Machine-learning estimates, not calculations

ML-estimated HSE06 gives a complex of magnesium in place of one silicon atom and a F_i interstitial in 4H-SiC a binding energy associated with Mg_Si(-2) + F_i(-1) → Mg_Si–F_i(-3) of -0.52 eV.
surrogate HSE06 gives a complex of substitutional Mg on the Al sublattice and Sb replacing an Al atom in θ-Al2O3 a binding energy evaluated at the conduction band's bottom of -0.43 eV.
ML-HSE06 predicts that a nearest-neighbor pair of a copper interstitial and fluorine replacing an oxygen atom in monoclinic HfO2 has a reaction energy gain for F_O(+1) + Cu_i(+2) → F_O–Cu_i(+3) of -0.42 eV.
surrogate HSE06 gives the nearest-neighbour configuration of an extra Na atom between lattice sites and Li at an interstitial site in α-quartz SiO2 (remark: shallow levels aren't counted) a transition level above valence band (+2/0) of 5.12 eV.
surrogate r2SCAN predicts that the +3 state of interstitial Mo atoms in bixbyite In2O3 has a diffusion barrier of 1.77 eV.
ML-estimated HSE06 predicts that substitutional Cl on the N sublattice next to Nb in place of one Ga atom in wurtzite GaN [P63mc] (remark: shallow levels aren't counted) has a +2/0 level relative to the VBM of 3 eV.